Predictions of a model fitted to DFT for known or invented materials (not first-principles results).

crystal, space group, case, theory, remark, result
Sn3InAs, Cc, -, ML-r2SCAN+rVV10, -, predicted electronic band gap 0.0 eV
NaSi38GeAs9, P3m1, -, ML-DD-r2SCANH, -, predicted electronic band gap 0.9 eV
Zn2GeN2, I41/amd, -, ML-r2SCAN meta-GGA, -, plasma frequency 1.8 eV
BiIn2CrO6, R3, -, ML-r2SCAN+U, -, shear modulus G 60 GPa
PbGa2In3TaS8, P-1, -, ML-HSEsol, -, ε_s 30
CsRa2Co2F9, R3m, -, ML-r2SCAN+U+rVV10, -, formation enthalpy -3.2 eV/atom
P63/mmc Nb4AlC3(0001) on Cmcm BaPdS2(110), -, -, ML-r2SCAN+rVV10 with HSE06 band edges, this method failed a lab check, n-SBH 0.1 eV
amorphous 48.9SiO2–40TiO2–11.1Al2O3 (mol%), -, -, ML-r2SCAN+rVV10, a learned potential made the glass, modulus of elasticity in tension 81 GPa
lithium metatantalate (LiTaO3), R3c, (02-21) facet, an ML model of the study of adsorption in HSE06+D4 (starting from r2SCAN's structures), -, OH adsorption energy (HSE06+D4) 1.1 eV
Ra3LiLaRh3O10, I41/amd, -, ML-r2SCAN meta-GGA, -, plasma frequency 1.3 eV
C32H32N2O2, P-1, "nitrogen-on-carbon antisite defect, in the growth that favours it most", ML-r2SCAN with HSE06 band edges, further charges may be stable, midgap formation energy 1.2 eV
Zr3ScC2, P2/m, -, ML-r2SCAN meta-GGA, -, predicted electronic band gap 0.0 eV
CuBa2Sb3, Fmmm, -, ML-HSE06 hybrid DFT, -, predicted electronic band gap 0.0 eV
InTlCl2, Amm2, -, ML-HSE06 hybrid DFT, -, predicted electronic band gap 2.0 eV
RuHf7Zn16O32, Pn-3, -, ML-r2SCAN meta-GGA, without LO-TO splitting, highest Γ-point phonon frequency 728 cm^-1
Mn4Pt9Al24, Amm2, (113) surface, ML-r2SCAN meta-GGA, -, vacuum work function 4.5 eV
"YRh on Si(110), with segregated Sc", -, -, ML-r2SCAN meta-GGA, -, interfacial energy -0.5 J/m^2
amorphous Nd2O3 deposited on 4H-SiC, -, -, ML-r2SCAN with hybrid band edges, a learned potential made the glass; this method failed a lab check; 4f levels left out, electron tunneling barrier -0.3 eV
Ni(100)/1L-InSe contact, -, -, ML-r2SCAN+rVV10, -, unrelaxed work of separation W_sep 1.9 J/m^2
K2In2B2HN5, P21/c, -, ML-HSE06 hybrid DFT, -, electronic contribution to the dielectric constant 3.6
Ni2CaO3, C2/m, -, ML-r2SCAN meta-GGA, -, formation enthalpy -1.9 eV/atom
ErCu2Ge2, I4/mmm, -, ML-r2SCAN meta-GGA, -, shear modulus G 60 GPa
Pb2Ca3Si3O11, P3, "oxygen self-interstitial, in the growth that favours it most", ML-r2SCAN with HSE06 band edges, further charges may be stable, midgap formation energy 1.3 eV
AlZn8Si7Sb16 (1 1 4), I-4, -, ML-r2SCAN meta-GGA, -, surface energy per unit area 0.6 J/m^2
Tl4Zr3Se12, P1, -, ML-r2SCAN meta-GGA, -, ε_s 32
As2Si2S, R-3m, at 300 K, ML-r2SCAN+rVV10, -, lattice thermal conductivity without isotope scattering 25 W m⁻¹ K⁻¹
Mg2Zn3TeS4, I-4m2, Sb on Te's site, ML-r2SCAN with HSE06 band edges, further charges may be stable, charge-state transition level (+1/0) referenced to the VBM 0.4 eV
Ba6La2Y, R-3m, -, ML-r2SCAN meta-GGA, -, bulk modulus K 12 GPa
amorphous Al69Y31 oxynitride with 15% N, -, -, ML-r2SCAN+rVV10, a learned potential made the glass, mass density (ρ) 3.8 g/cc
"In0.875Ga0.125As/In0.1875Al0.125Ga0.6875As, coherently strained to (110)-oriented In0.4375Al0.5625As", -, -, ML-HSE06 + SOC, this method failed a lab check, electron barrier from In0.875Ga0.125As into In0.1875Al0.125Ga0.6875As 0.2 eV
"Ti3B4(001) on a MoP(0001) substrate, lattice match 2", -, -, ML-r2SCAN+rVV10, this method failed a lab check, work of separation (WoS) 4.5 J/m^2
amorphous B0.55Bi0.45O0.475N0.683, -, -, ML-r2SCAN meta-GGA, a learned potential made the glass, static dielectric constant 16